BaSi on amorphous Al2O3 by ML-DFT-r2SCAN (remark: a learned potential made the glass) -> work of adhesion W_ad for rigid separation 1.8 J/m^2
largely disordered Lu₃Pd/a-HfO₂ gate stack by ML-DFT-r2SCAN (remark: a learned potential made the glass) -> work of adhesion W_ad for rigid separation 4.4 J/m^2
GaY on amorphous HfO2 with 4.5 O/nm² between them by ML-DFT-r2SCAN (remark: a learned potential made the glass) -> work of adhesion W_ad for rigid separation 3.5 J/m^2
crystalline TaZrN₂/a-HfSiO₄ gate stack, with 4.5 interfacial O atoms per nm² by ML-DFT-r2SCAN (remark: a learned potential made the glass) -> work of adhesion W_ad for rigid separation 3.3 J/m^2
Ta₃Zr/a-Al₂O₃ gate stack, with 7 interfacial O atoms per nm² by ML-DFT-r2SCAN (remark: a learned potential made the glass) -> work of adhesion W_ad for rigid separation 2.2 J/m^2
crystalline V₃ZrC₄/a-Al₂O₃ gate stack by ML-DFT-r2SCAN (remark: a learned potential made the glass) -> work of adhesion W_ad for rigid separation 1.1 J/m^2
crystalline Ni3Pt on amorphous ZrO2 with 2 O/nm² between them by ML-DFT-r2SCAN (remark: a learned potential made the glass) -> work of adhesion W_ad for rigid separation 2.0 J/m^2
Hf₃Cu/a-HfO₂ gate stack by ML-DFT-r2SCAN (remark: a learned potential made the glass) -> work of adhesion W_ad for rigid separation 3.7 J/m^2
crystalline TaC/a-Al₂O₃ gate stack by ML-DFT-r2SCAN (remark: a learned potential made the glass) -> work of adhesion W_ad for rigid separation 1.4 J/m^2
crystalline HfNbN₂/a-HfO₂ gate stack, with 4.5 interfacial O atoms per nm² by ML-DFT-r2SCAN (remark: a learned potential made the glass) -> work of adhesion W_ad for rigid separation 5.1 J/m^2
Mo₃Ru/a-HfSiO₄ gate stack, with 4.5 interfacial O atoms per nm² by ML-DFT-r2SCAN (remark: a learned potential made the glass) -> work of adhesion W_ad for rigid separation 1.7 J/m^2
Mo₃Zr/a-ZrO₂ gate stack, with 2 interfacial O atoms per nm² by ML-DFT-r2SCAN (remark: a learned potential made the glass) -> work of adhesion W_ad for rigid separation 3.6 J/m^2